Q: What does ML-r2SCAN+U give for K2Ti6P6W3O35 [P1]?
A: The G is 44.8 GPa.

Q: What does ML-r²SCAN give for the (10-13) surface of Co2TaZnAl2 [P-3m1]?
A: The vacuum work function is 4.49 eV.

Q: What does ML-r²SCAN give for a (0001) slab of rhombohedral FeInO3 [#155]?
A: The ionization potential (IP) is 5.45 eV.

Task: estimate the ML-r2SCAN+rVV10 result for orthorhombic Mg3SeS2 [#43].
Answer: isotope-pure κ_ph at T = 300 K, averaged over directions (BTE, r2SCAN) 11.1 W/m·K

Q: What does an ML model of the study of a defect (r2SCAN, against HSE06's band edges) give for a Co interstitial defect in cubic calcium scandate [#227] (remark: further charges may be stable)?
A: The defect formation energy at mid-gap under the most favorable growth conditions is 2.50 eV.

Task: estimate the ML-r2SCAN+rVV10 result for a neutral Se vacancy in K2HfSe3 [P-1] (Se-rich).
Answer: ΔE_f 4.22 eV

Task: estimate the ML model of a dielectric-dependent hybrid with spin–orbit coupling result for KTa0.75Nb0.25O3/YInO3 on Ba0.5Ca0.5SnO3(001) (remark: this method failed a lab check).
Answer: ΔE_v (KTa0.75Nb0.25O3 relative to YInO3) 0.00 eV

Q: What does ML-r²SCAN give for tetragonal Mg2MnRuN4 [#139]?
A: The G is 148 GPa.

Q: What does ML-r2SCAN+rVV10 with HSE06 band edges give for ML SnS2 supported on TiSe2 (remark: this method failed a lab check)?
A: The n-type Schottky barrier height is 0.51 eV.

Task: estimate the ML-r2SCAN+rVV10 result for amorphous 76SiO2·15ZrO2·9TiO2 (remark: a learned potential made the glass).
Answer: energy of formation ΔE_f -3.08 eV/atom

Task: estimate the ML-r²SCAN result for a (211) slab of orthorhombic Sr3Ca6Ta2Nb4O24 [#60].
Answer: Cl adsorption energy (r2SCAN) -0.80 eV

Q: What does ML-HSE06 give for Cl on Se's site in GeIrSe [P21] (remark: further charges may be stable)?
A: The trap level E_t − E_v (0/−1) is 0.85 eV.

Q: What does ML-DD-RSH-CAM give for a Se vacancy in cubic Pb31VSe32 [#221] (remark: further charges may be stable)?
A: The trap level E_t − E_v (0/−1) is 0.79 eV.

Q: What does ML-r²SCAN give for the (001) surface of NiZrSe2 [P2/m]?
A: The E_surf is 0.32 J/m2.

Q: What does ML-r²SCAN give for a (0001) slab of rhombohedral NaTi4N5 [#166]?
A: The vacuum work function is 2.58 eV.

Task: estimate the ML-r2SCAN on a learned potential's paths result for N migration by the interstitial mechanism in Ti2InN [P63/mmc] (path: the easiest).
Answer: migration barrier 1.20 eV

Q: What does ML-r2SCAN+U+rVV10 give for tetragonal Cr(BH3)3I3 [#123]?
A: The electron effective mass is 3.7 m_0.

Task: estimate the ML-r²SCAN result for titanium dissolved at low concentration in fcc gallium.
Answer: impurity solution energy relative to its pure element -1.07 eV

Q: What does ML-r²SCAN give for tetragonal Sr2Ti6Sn5 [#139]?
A: The bare plasma frequency ω_pl is 1.64 eV.

Task: estimate the ML-r²SCAN result for hexagonal V2AlS [#194].
Answer: intrinsic resistivity at 300 K 43.2 micro-ohm cm

Task: estimate the ML-r²SCAN result for a-Si0.54B0.46O1.201N0.379 (remark: a learned potential made the glass).
Answer: total dielectric constant (electronic + ionic) 4.28

Task: estimate the ML model of a learned potential result for a-Si12Sb3Te47Se38.
Answer: dens. 4.67 g cm⁻³

Q: What does ML-HSE06 give for a Cr substitutional on Mg in tetragonal MgGa2SiAs4 [#121] (remark: further charges may be stable)?
A: The trap level E_t − E_v (+1/0) is 0.25 eV.

Q: What does ML-r²SCAN give for monoclinic Cs2KAsO4 [#11]?
A: The high-frequency dielectric constant ε_∞ is 2.68.

Task: estimate the ML-HSE06 result for orthorhombic TiTaP3 [#62].
Answer: formation energy from the elements -0.84 eV/atom

Task: estimate the ML-r2SCAN+rVV10 result for monoclinic Rb2Pu2ZrS6 [#5].
Answer: bulk modulus 38.3 GPa

Task: estimate the ML-r2SCAN+rVV10 result for KCoTaS3 [P21/m] (remark: without LO-TO splitting).
Answer: highest phonon wavenumber at q = 0 (without LO–TO splitting) 387 cm-1

Q: What does ML-r²SCAN give for Ba2Zn17 [R-3m]?
A: The G is 39.3 GPa.

Task: estimate the ML-r2SCANh result for α-magnesium arsenide.
Answer: static dielectric constant 11.2

Task: estimate the ML-r²SCAN result for orthorhombic TiMn3As9Au4 [#44].
Answer: predicted bandgap energy 0.00 eV

Task: estimate the ML-r²SCAN result for trigonal YTmTeO6 [#150] (remark: 4f levels left out).
Answer: predicted bandgap energy 4.00 eV

Task: estimate the ML-r²SCAN result for zinc-blende cobalt mononitride.
Answer: predicted bandgap energy 0.00 eV